# Output of a DFT surrogate for real and hypothetical materials (not calculations)

- tetragonal CoCu2GeSe4 [#82], Sb on the Ge site: ML-DFT-HSE06 (remark: further charges may be stable) (0/+) level relative to the valence band maximum 0.63 eV
- In0.1875Ga0.8125As0.0625Sb0.9375/In0.1875Al0.8125As0.375Sb0.625 interface, (001) orientation, at the in-plane lattice constant of AlSb: ML-HSE06 with spin–orbit coupling (remark: this method failed a lab check) conduction band discontinuity ΔEc (positive if higher in In0.1875Al0.8125As0.375Sb0.625) 0.54 eV
- tetragonal Ca4CsAs3 [#123]: ML-r²SCAN+rVV10 me* 0.61 m_0
- NiTh4S3 [I4/mmm], neutral Th vacancy, Th-rich: ML-r²SCAN+rVV10 defect formation energy 2.28 eV
- AlOs on a-HfO2: ML-DFT-r2SCAN (remark: a learned potential made the glass; this method failed a lab check) effective metal work function 3.75 eV
- Hf5Mg3Ga3Pd2Rh6 [P-4m2]: ML-DFT-r2SCAN ωp 3.62 eV
- orthorhombic W2NiO7 [#52], 300 K: ML-r²SCAN+U phonon thermal conductivity of the isotopically pure crystal 6.1 W/mK
- a-Sb-Ga-Te (23 at.% Ga and 20 at.% Te, balance Sb): ML-DFT-r2SCAN (remark: a learned potential made the glass) ε(0) 33.6
- amorphous Si45Ta25B22Li8 oxide: ML-r²SCAN+rVV10 (remark: a learned potential made the glass) Young's modulus 60 GPa
- Cu3(CO3)2(OH)2 [P21/c]: ML-DFT-HSE06 estimated electronic band gap 3.83 eV
- NiTa on a-Al2O3, with 2 interfacial O atoms per nm²: ML-DFT-r2SCAN (remark: a learned potential made the glass; this method failed a lab check) effective metal work function 4.15 eV
- monoclinic SrCd5O6 [#12], interstitial Cd (Cd_i) diffusion, ion charge: 2, path: the easiest: ML-HSE06 on a learned potential's paths diffusion energy barrier 0.27 eV